Predictions of a model fitted to DFT for possibly hypothetical materials (not first-principles results)

[ML-HSE06] SrBe2N2 (space group I4/mcm), La on Sr's site (remark: further charges may be stable): transition level above valence band (+1/0) = 3.01 eV
[ML-HSE06] Zn3HgTe4 (space group P-43m, #215), Zn(Te) (remark: further charges may be stable): transition level above valence band (+1/0) = 0.76 eV
[ML-r2SCAN with HSE06 band edges] MgSc2O4 (space group Fd-3m, #227), Li(Mg) (remark: further charges may be stable): transition level above valence band (+1/0) = 0.61 eV
[ML-DD-RSH-CAM] titania (space group Fm-3m, #225), V(O) (remark: further charges may be stable): transition level above valence band (+1/0) = 3.87 eV
[ML-HSE06] SrMgP3O2N5 (space group P21/c, #14), vanadium-on-Mg substitution (remark: further charges may be stable): transition level above valence band (+1/0) = 2.38 eV
[ML-r2SCAN with HSE06 band edges] MgGe2O5 (space group P-1, #2), Pd(Mg) (remark: further charges may be stable): transition level above valence band (+1/0) = 2.41 eV
[ML-r2SCAN with HSE06 band edges] carborundum (space group P3m1, #156), B(C) (remark: further charges may be stable): transition level above valence band (+1/0) = 0.25 eV
[ML-r2SCAN with HSE06 band edges] Lu6WO12 (space group R-3, #148), Zr(Lu) (remark: further charges may be stable): transition level above valence band (+1/0) = 3.30 eV
[ML-HSE06] BaAl4O7 (space group Pnma), Eu on Ba's site (remark: further charges may be stable): transition level above valence band (+1/0) = 2.24 eV
[ML-HSE06] Mg2TeSe (space group P-4m2, #115), Se(i) (remark: further charges may be stable): transition level above valence band (+1/0) = 0.44 eV
[ML-r2SCAN with HSE06 band edges] dimagnesium titanate (space group P4122, #91), N(O) (remark: further charges may be stable): transition level above valence band (+1/0) = 1.78 eV
[ML-HSE06] Sr2ZnSO6 (space group I4/m, #87), Mg(Sr) (remark: further charges may be stable): transition level above valence band (+1/0) = 0.45 eV
[ML-DD-RSH-CAM] (pentafluorophenyl)silver(I) (space group Cmcm, #63), H(i) (remark: further charges may be stable): transition level above valence band (+1/0) = 0.92 eV
[ML-r2SCAN with HSE06 band edges] Ag2Bi2TeS3 (space group C2, #5), Sr(Ag) (remark: further charges may be stable): transition level above valence band (+1/0) = 1.12 eV
[ML-r2SCAN with HSE06 band edges] SrCaSi (space group Pnma), Cr on Ca's site (remark: further charges may be stable): transition level above valence band (+1/0) = 0.29 eV
[ML-r2SCAN with HSE06 band edges] Sr3Mg2Cu2As4 (space group P-3m1, #164), Fe(Mg) (remark: further charges may be stable): transition level above valence band (+1/0) = 0.06 eV
[ML-HSE06] Y2OS2 (space group P4/nmm, #129), S(Y) (remark: further charges may be stable): transition level above valence band (+1/0) = 0.79 eV
[ML-DD-RSH-CAM] germanium oxide (space group Pbcn, #60), C(O) (remark: further charges may be stable): transition level above valence band (+1/0) = 3.16 eV
[ML-HSE06] Sr6Pd5O15 (space group C2, #5), F(O) (remark: further charges may be stable): transition level above valence band (+1/0) = 1.24 eV
[ML-r2SCAN with HSE06 band edges] LaMg2NbN4 (space group Pmn21, #31), Zr(La) (remark: further charges may be stable): transition level above valence band (+1/0) = 3.08 eV
[ML-HSE06] zinc tin diarsenide (space group I-42d, #122), Sn(Zn) (remark: further charges may be stable): transition level above valence band (+1/0) = 0.79 eV
[ML-HSE06] stannite Cu2HgSnS4, H(i) (remark: further charges may be stable): transition level above valence band (+1/0) = 0.68 eV
[ML-DD-RSH-CAM] EuAu2O4 (space group I41/a, #88), Gd(Eu) (remark: further charges may be stable; 4f levels left out): transition level above valence band (+1/0) = 1.73 eV
[ML-r2SCAN with HSE06 band edges] Ca2TiO4 (space group Pnma, #62), Cl(O) (remark: further charges may be stable): transition level above valence band (+1/0) = 4.31 eV
[ML-HSE06] Ca(NH3)2Br2 (space group C2/m), S on N's site (remark: further charges may be stable): transition level above valence band (+1/0) = 3.43 eV
[ML-HSE06] BaSr5Te6 (space group C2/m), Te vacancy (remark: further charges may be stable): transition level above valence band (+1/0) = 2.20 eV
[ML-HSE06] SrGaAsO (space group Cmcm, #63), H(i) (remark: further charges may be stable): transition level above valence band (+1/0) = 1.04 eV
[ML-HSE06] Ga4TiO8 (space group C2/m, #12), Si(Ga) (remark: further charges may be stable): transition level above valence band (+1/0) = 3.67 eV
[ML-HSE06] HfMo2O8 (space group P-31c), interstitial Al (remark: further charges may be stable): transition level above valence band (+1/0) = 3.98 eV
[ML-HSE06] Ba2Ge (space group Pnma, #62), K(Ba) (remark: further charges may be stable): transition level above valence band (+1/0) = 0.01 eV
[ML-HSE06] K3Ga2As3 (space group P21/m), interstitial K (remark: further charges may be stable): transition level above valence band (+1/0) = 1.51 eV
[ML-HSE06] barylite-1O (BaBe2Si2O7), Al(Be) (remark: further charges may be stable): transition level above valence band (+1/0) = 6.59 eV